Crystal, Symmetry, Functional, Modulus of elasticity in shear [GPa]
Li2(SeO4)F, C2, ML-r²SCAN+rVV10, 18.9
InBi8Ca7(BO3)16, P-1, ML-r2SCAN, 48.6
Mg10TcAs2O17, P-1, ML-r²SCAN+U, 90
Er2SO5, P4/m, ML-r2SCAN, 62
AlSi2C4P, I-42m, ML-r2SCAN, 185
Si3As2Se3, P2/c, ML-r²SCAN+rVV10, 15.9
LaV2Al10, Cmcm, ML-r2SCAN, 71
Mn3CrO8, P63mc, ML-r²SCAN+U, 84
K2Ti4O9, C2/m, ML-r²SCAN+U, 39.9
Sc2HgSe4, P63mc, ML-r²SCAN+rVV10, 20.2
CdGa2Te4, I-4, ML-r2SCAN, 18.0
Sc3Pu3N5, Cm, ML-r2SCAN, 93
Ca2MnF6, P-3m1, ML-r²SCAN+U+rVV10, 39.0
AlTa3O9, C2/c, ML-r²SCAN+U, 24.8
V5PdPt4, P4/mmm, ML-r2SCAN, 121
NaLi2O2, C2/m, ML-r²SCAN+U, 35.4